Surrogate-model predictions

When the Ge_Sn substitutional defect adjacent to F on the O sublattice in litharge-type SnO is calculated with estimated HSE06, the binding energy evaluated at mid-gap is 0 eV.

When the 1NN complex of a single Zr vacancy with substitutional Ga on the Si site in zircon, ZrSiO4 is calculated with ML-estimated HSE06 (remark: shallow levels aren't counted), the transition level below conduction band (0/-1) is 4.98 eV.